{"compound": "SrLa2Au", "space_group": "Cmcm", "method": "ML-r2SCAN meta-GGA", "estimated Eg^SOC [eV]": 0.00}
{"compound": "cubic Pd4In3Sc", "space_group": "Im-3m", "method": "ML-r2SCAN meta-GGA", "estimated Eg^SOC [eV]": 0.00}
{"compound": "monoclinic Y6Mg2InCu3Ir", "space_group": "Pm", "method": "ML-r2SCAN meta-GGA", "estimated Eg^SOC [eV]": 0.00}
{"compound": "triclinic Rb3Tl2CdCuBr8", "space_group": "P-1", "method": "ML-r²SCAN+rVV10", "estimated Eg^SOC [eV]": 1.64}
{"compound": "Rb2Ba2Zr3MoN8", "space_group": "P21", "method": "ML-HSE06 hybrid DFT", "estimated Eg^SOC [eV]": 2.57}
{"compound": "monoclinic Ba2LaReO6", "space_group": "C2/m", "method": "ML-r2SCAN meta-GGA", "estimated Eg^SOC [eV]": 0.03}
{"compound": "Tl2KScCl6", "space_group": "P1", "method": "ML-r²SCAN+rVV10", "estimated Eg^SOC [eV]": 3.81}
{"compound": "Ca2Cu4P3Sn", "space_group": "P321", "method": "ML-r2SCAN meta-GGA", "estimated Eg^SOC [eV]": 0.00}
{"compound": "monoclinic CaAl2O4 (calcium monoaluminate)", "space_group": "Cm", "method": "ML-HSE06 hybrid DFT", "estimated Eg^SOC [eV]": 5.87}
{"compound": "cubic SiSnBi", "space_group": "F-43m", "method": "ML-r²SCAN+rVV10", "estimated Eg^SOC [eV]": 0.00}
{"compound": "tetragonal YPtPd6", "space_group": "P4/mmm", "method": "ML-r2SCAN meta-GGA", "estimated Eg^SOC [eV]": 0.00}
{"compound": "rhombohedral Nb2Co3Ga2", "space_group": "R3m", "method": "ML-r2SCAN meta-GGA", "estimated Eg^SOC [eV]": 0.02}
{"compound": "tetragonal Ti2IrIn", "space_group": "I4/mmm", "method": "ML-r2SCAN meta-GGA", "estimated Eg^SOC [eV]": 0.00}
{"compound": "monoclinic Sc2RuGe2", "space_group": "C2/m", "method": "ML-r2SCAN meta-GGA", "estimated Eg^SOC [eV]": 0.00}
{"compound": "monoclinic HoGaAgAsO5", "space_group": "Pm", "method": "ML-HSE06 hybrid DFT", "remark": "4f levels left out", "estimated Eg^SOC [eV]": 3.01}
{"compound": "rhombohedral SrAg9Ga2", "space_group": "R-3m", "method": "ML-r2SCAN meta-GGA", "estimated Eg^SOC [eV]": 0.00}